Zn0.3125Cd0.6875Se/In0.1875Al0.0625Ga0.75Sb on In0.55Ga0.45As(001) was studied in ML-HSE06 with spin–orbit coupling (remark: this method failed a lab check), where its conduction band offset E$_{c}$(In$_{0.1875}$Al$_{0.0625}$Ga$_{0.75}$Sb) − E$_{c}$(Zn$_{0.3125}$Cd$_{0.6875}$Se) equals 0.7 eV. Within ML-HSE06 with spin–orbit coupling, an In$_{0.1875}$Al$_{0.8125}$As$_{0.125}$P$_{0.875}$/In$_{0.3125}$Al$_{0.6875}$As$_{0.4375}$P$_{0.5625}$ heterostructure, (001) orientation, at the in-plane lattice constant of AlAs$_{0.5}$P$_{0.5}$ (remark: this method failed a lab check) is found to have a conduction band offset E$_{c}$(In$_{0.3125}$Al$_{0.6875}$As$_{0.4375}$P$_{0.5625}$) − E$_{c}$(In$_{0.1875}$Al$_{0.8125}$As$_{0.125}$P$_{0.875}$) of 0.1 eV. an AlAs$_{1-x}$Sb$_{x}$ (x = 0.5625)/In$_{x}$Ga$_{1-x}$P (x = 0.1875) heterostructure, (001) orientation, at the in-plane lattice constant of AlP was studied in ML-HSE06 with spin–orbit coupling (remark: this method failed a lab check), where its conduction band offset E$_{c}$(In$_{0.1875}$Ga$_{0.8125}$P) − E$_{c}$(AlAs$_{0.4375}$Sb$_{0.5625}$) equals 0.6 eV. an InAs/In$_{x}$Al$_{1-x}$P (x = 0.75) heterostructure, (001) orientation, at the in-plane lattice constant of GaSb was studied in ML-HSE06 with spin–orbit coupling (remark: this method failed a lab check), where its conduction band offset E$_{c}$(In$_{0.75}$Al$_{0.25}$P) − E$_{c}$(InAs) equals 0.7 eV. an Al$_{x}$Ga$_{1-x}$P (x = 0.5625)/Al$_{x}$Ga$_{1-x}$P (x = 0.25) heterostructure, (001) orientation, at the in-plane lattice constant of InP was studied in ML-HSE06 with spin–orbit coupling (remark: this method failed a lab check), where its conduction band offset E$_{c}$(Al$_{0.25}$Ga$_{0.75}$P) − E$_{c}$(Al$_{0.5625}$Ga$_{0.4375}$P) equals 0.0 eV. Within ML-HSE06 with spin–orbit coupling, an In$_{x}$Ga$_{1-x}$As (x = 0.0625)/GaAs heterostructure, (001) orientation, at the in-plane lattice constant of GaAs (remark: this method failed a lab check) is found to have a conduction band offset E$_{c}$(GaAs) − E$_{c}$(In$_{0.0625}$Ga$_{0.9375}$As) of 0.1 eV. an Al$_{x}$Ga$_{1-x}$P (x = 0.625)/Al$_{0.1875}$Ga$_{0.8125}$As$_{0.6875}$Sb$_{0.3125}$ heterostructure, (110) orientation, at the in-plane lattice constant of InP was studied in ML-HSE06 with spin–orbit coupling (remark: this method failed a lab check), where its conduction band offset E$_{c}$(Al$_{0.1875}$Ga$_{0.8125}$As$_{0.6875}$Sb$_{0.3125}$) − E$_{c}$(Al$_{0.625}$Ga$_{0.375}$P) equals 0.1 eV. an In$_{x}$Ga$_{1-x}$As (x = 0.875)/AlAs$_{1-x}$Sb$_{x}$ (x = 0.5) heterostructure, (001) orientation, at the in-plane lattice constant of In$_{0.25}$Ga$_{0.75}$As was studied in ML-HSE06 with spin–orbit coupling (remark: this method failed a lab check), where its conduction band offset E$_{c}$(AlAs$_{0.5}$Sb$_{0.5}$) − E$_{c}$(In$_{0.875}$Ga$_{0.125}$As) equals 0.9 eV. Within ML-HSE06 with spin–orbit coupling, Zn0.4375Cd0.5625Se/Al0.75Ga0.25As0.4375Sb0.5625 on InAs0.5625P0.4375(110) (remark: this method failed a lab check) is found to have a conduction band offset E$_{c}$(Al$_{0.75}$Ga$_{0.25}$As$_{0.4375}$Sb$_{0.5625}$) − E$_{c}$(Zn$_{0.4375}$Cd$_{0.5625}$Se) of 1.0 eV. an Al$_{x}$Ga$_{1-x}$As (x = 0.375)/Si$_{1-x}$Ge$_{x}$ (x = 0.25) heterostructure, (001) orientation, at the in-plane lattice constant of AlAs$_{0.625}$P$_{0.375}$ was studied in ML-HSE06 with spin–orbit coupling (remark: this method failed a lab check), where its conduction band offset E$_{c}$(Si$_{0.75}$Ge$_{0.25}$) − E$_{c}$(Al$_{0.375}$Ga$_{0.625}$As) equals -0.6 eV. Within ML-HSE06 with spin–orbit coupling, an In$_{x}$Al$_{1-x}$Sb (x = 0.0625)/In$_{0.0625}$Al$_{0.9375}$As$_{0.0625}$Sb$_{0.9375}$ heterostructure, (001) orientation, at the in-plane lattice constant of InP (remark: this method failed a lab check) is found to have a conduction band offset E$_{c}$(In$_{0.0625}$Al$_{0.9375}$As$_{0.0625}$Sb$_{0.9375}$) − E$_{c}$(In$_{0.0625}$Al$_{0.9375}$Sb) of 0.0 eV. an Al$_{0.1875}$Ga$_{0.8125}$As$_{0.25}$Sb$_{0.75}$/In$_{0.25}$Al$_{0.75}$As$_{0.875}$Sb$_{0.125}$ heterostructure, (001) orientation, at the in-plane lattice constant of InP was studied in ML-HSE06 with spin–orbit coupling (remark: this method failed a lab check), where its conduction band offset E$_{c}$(In$_{0.25}$Al$_{0.75}$As$_{0.875}$Sb$_{0.125}$) − E$_{c}$(Al$_{0.1875}$Ga$_{0.8125}$As$_{0.25}$Sb$_{0.75}$) equals 0.0 eV.